These notes report only estimates from a machine-learned model of what the named methods would give, not calculations or measurements. Some random noise has been added.

We consider the Naᵢ–Ga_Si center in zinc-blende SiGe (an ordered alloy), for which the ML-estimated HSE06 hybrid DFT association energy for neutral pair from neutral constituents (> 0 is attractive) is 1.3 eV.
The short answer is that the ML-estimated HSE06 hybrid DFT pairing energy (neutral pair from neutral constituents, positive = bound) for S on Si's site next to S on Si's site in zinc-blende SiGe (F-43m, an ordered alloy) is 0.9 eV.
With ML-estimated HSE06 hybrid DFT, the E_bind (neutral pair from neutral constituents, energy released on pairing) for interstitial W next to interstitial W in diamond-cubic Ge (Fd-3m) is about 1.8 eV.
Here the interstitial-to-cluster binding energy for the sulfur interstitial added to a vacancy whose nearest neighbours include four Mg in diamond cubic Si (Fd-3m) (remark: all defects neutral) is given by ML-estimated HSE06 hybrid DFT as 4.7 eV.
What does ML-estimated HSE06 hybrid DFT give for the pairing energy for neutral pair from neutral constituents (> 0 is attractive) of the complex formed by the As vacancy and As-site Si in zincblende boron arsenide? 0.7 eV.
Result for a defect pair in 1L-MoTe<sub>2</sub> with an added copper atom on top of the layer next to substitutional zinc on the Te site, ML-estimated HSE06 hybrid DFT level, defect binding energy (pair and separate parts all uncharged, positive means bound): 1.0 eV.
Property: interstitial-to-cluster binding energy; system: the complex formed when an interstitial oxygen atom joins a vacant site bordered by two Ge in substitutional positions in Si-I (remark: all defects neutral); ML-estimated HSE06 hybrid DFT value: 2.5 eV.
Next is rhodium(111) on α-cristobalite-structured silica(111) with an amount of hydrogen equivalent to 0.29 ML between them (remark: this method failed a lab check: a work of adhesion's change between two substrates), where ML-estimated r²SCAN+rVV10 puts the relaxed interfacial work of separation at about 0.61 J m⁻².
Applied to Nb on Ge's site next to interstitial Fe in alpha-quartz GeO2 (P3121), ML-estimated HSE06 hybrid DFT gives the binding energy for neutral defects (energy cost of separating the pair) as 0.4 eV.
The ML-estimated r²SCAN+rVV10 value of the relaxed work of separation for gallium nitride (10-10) coated with iridium(111), with 2.0 hydrogen atoms per square nanometre at the boundary (remark: this method failed its lab check) is about 1.8 J m⁻².
What does ML-estimated r2SCAN meta-GGA give for the segregation energy per atom (most stable interface position minus a position inside the semiconductor) of an interstitial ruthenium atom in the interfacial region of ytterbium/silicon(001) (remark: an idealized interface)? about -1.9 eV.
Evaluating the relaxed work of separation (impurity left on the energetically preferred surface) for the bismuth(0001)/Ti-terminated titanium diboride (0001) interface with 12.6 atoms of boron per square nanometre (remark: this method has passed no lab check, and failed one on pairs that react) with ML-estimated r²SCAN+rVV10 gives 1.5 J m⁻².
The entry for the tin(100)/dimolybdenum nitride (100) boundary decorated with 11.9 atoms/nm² of phosphorus (remark: not checked against measurements) records the ML-estimated r2SCAN meta-GGA work of adhesion (energy per area to part the interface into relaxed surfaces, leaving the impurity where the energy is lower) as about 0.4 J m⁻².
Entry for the defect in diamond cubic Si (Fd-3m) made by adding oxygen at an interstitial site to the vacancy-centred B2V cluster: ML-estimated HSE06 hybrid DFT interstitial binding energy (relative to the existing neutral cluster and a distant neutral interstitial, positive if bound) = about 2.8 eV.
The predicted work of separation (relaxed, with the impurity staying on whichever surface gives the lower energy) for the copper(111)/hafnium silicate (100) stack with nitrogen at a dose of 6.4e14 cm^-2 between the layers (remark: not checked against measurements), using ML-estimated r2SCAN meta-GGA, is 0.0 J m⁻².
At the ML-estimated HSE06 hybrid DFT level, the pairing energy (isolated neutral defects minus neutral pair, positive if bound) for an adsorbed oxygen atom adjacent to an added tungsten atom on top of the layer in 1L-MoSe<sub>2</sub> is about 2.4 eV.
Method: ML-estimated HSE06 hybrid DFT; property: pairing energy for neutral pair from neutral constituents (positive if bound); structure: a complex of Mg-site vanadium and a vacant O site in B1 magnesium oxide; value: about 1.27 eV.
